ML estimates for real and hypothetical materials

When the Ge(100)/Pd₃Sn interface is calculated with ML-r²SCAN with HSE06 band edges (remark: this method failed a lab check), the electron barrier height is 0.62 eV.
We ran ML-r²SCAN with HSE06 band edges on LaRh2 on GaN(10-10) (remark: this method failed a lab check) and found that its electron barrier height is 1.43 eV.
We ran ML-r²SCAN with HSE06 band edges on the BeTe(001)/AuGa interface (remark: this method failed a lab check) and found that its electron barrier height is 1.67 eV.
We ran ML-r²SCAN with HSE06 band edges on the InGaP₂(110)/VPt₃ interface (remark: this method failed a lab check) and found that its electron barrier height is 0.84 eV.
When CuTe on GaN(10-10) is calculated with ML-r²SCAN with HSE06 band edges (remark: this method failed a lab check), the electron barrier height is 1.34 eV.
We ran ML-r²SCAN with HSE06 band edges on the AlN(101̄0)/HfRh₃ interface (remark: this method failed a lab check) and found that its electron barrier height is 2.95 eV.
When the 3C-SiC(110)/Yb₃Si₅ interface is calculated with ML-r²SCAN with HSE06 band edges (remark: this method failed a lab check), the electron barrier height is 0.51 eV.
We ran ML-r²SCAN with HSE06 band edges on the AlN(101̄0)/CaAu₅ interface (remark: this method failed a lab check) and found that its electron barrier height is 2.69 eV.
We ran ML-r²SCAN with HSE06 band edges on the Si(100)/VPd₃ interface (remark: this method failed a lab check) and found that its electron barrier height is 0.62 eV.
We ran ML-r²SCAN with HSE06 band edges on the Si(111)/TiIr interface (remark: this method failed a lab check) and found that its electron barrier height is 0.40 eV.
When TiNi3 on AlN(000-1) is calculated with ML-r²SCAN with HSE06 band edges (remark: this method failed a lab check), the electron barrier height is 2.37 eV.
We ran ML-r²SCAN with HSE06 band edges on the Si(111)/Pt₂Ga₃ interface (remark: this method failed a lab check) and found that its electron barrier height is 0.72 eV.
When the GaP(100)/ZrOs interface is calculated with ML-r²SCAN with HSE06 band edges (remark: this method failed a lab check), the electron barrier height is 0.94 eV.
When the InAs(110)/YCu₂ interface is calculated with ML-r²SCAN with HSE06 band edges (remark: this method failed a lab check), the electron barrier height is -0.57 eV.
When the α-Ga₂O₃(112̄0)/Mg₂La interface is calculated with ML-r²SCAN with HSE06 band edges (remark: this method failed a lab check), the electron barrier height is 0.10 eV.
When NbSn2 on α-Ga2O3(0001) is calculated with ML-r²SCAN with HSE06 band edges (remark: this method failed a lab check), the electron barrier height is 1.13 eV.
When the 3C-SiC(100)/Ru₂B₃ interface is calculated with ML-r²SCAN with HSE06 band edges (remark: this method failed a lab check), the electron barrier height is 0.59 eV.
When the F-terminated diamond(100)/Zr₃Si₂ interface is calculated with ML-r²SCAN with HSE06 band edges (remark: this method failed a lab check), the electron barrier height is 0.42 eV.
When ZrW2 on ZnO(000-1) is calculated with ML-r²SCAN with HSE06 band edges (remark: this method failed a lab check), the electron barrier height is 0.08 eV.
When the InGaAs₂(110)/TaPd₂ interface is calculated with ML-r²SCAN with HSE06 band edges (remark: this method failed a lab check), the electron barrier height is -0.08 eV.
When the α-Ga₂O₃(0001)/TiAl interface is calculated with ML-r²SCAN with HSE06 band edges (remark: this method failed a lab check), the electron barrier height is -0.11 eV.
We ran ML-r²SCAN with HSE06 band edges on the InP(100)/HfAl₃ interface (remark: this method failed a lab check) and found that its electron barrier height is 0.24 eV.
We ran ML-r²SCAN with HSE06 band edges on the 4H-SiC(0001̄)/HfZn₂ interface (remark: this method failed a lab check) and found that its electron barrier height is 1.53 eV.
When Zr3Cu4Si2 on AlP(001) is calculated with ML-r²SCAN with HSE06 band edges (remark: this method failed a lab check), the electron barrier height is 0.47 eV.
When the ZnTe(110)/TiRe interface is calculated with ML-r²SCAN with HSE06 band edges (remark: this method failed a lab check), the electron barrier height is 0.94 eV.
We ran ML-r²SCAN with HSE06 band edges on PdSn on N-terminated diamond(110) (remark: this method failed a lab check) and found that its electron barrier height is 2.15 eV.
When HfGa3 on InGaAs2(001) is calculated with ML-r²SCAN with HSE06 band edges (remark: this method failed a lab check), the electron barrier height is -0.12 eV.
When YNi on ZnTe(110) is calculated with ML-r²SCAN with HSE06 band edges (remark: this method failed a lab check), the electron barrier height is 0.71 eV.
We ran ML-r²SCAN with HSE06 band edges on PdSb2 on GaN(10-10) (remark: this method failed a lab check) and found that its electron barrier height is 1.17 eV.
When Hf2Au on AlGaAs2(110) is calculated with ML-r²SCAN with HSE06 band edges (remark: this method failed a lab check), the electron barrier height is 0.69 eV.
We ran ML-r²SCAN with HSE06 band edges on the Ga₂AsSb(110)/V₃Ge interface (remark: this method failed a lab check) and found that its electron barrier height is 0.08 eV.
When the diamond(110)/CuSe₂ interface is calculated with ML-r²SCAN with HSE06 band edges (remark: this method failed a lab check), the electron barrier height is 3.46 eV.